CsBiSb (Fmmm), manganese at the antimony position (MnSb), under the most favorable growth conditions for the defect by ML-r2SCAN+rVV10 with HSE06 band edges (remark: further charges may be stable) => formation energy with Fermi level in mid gap 1.17 eV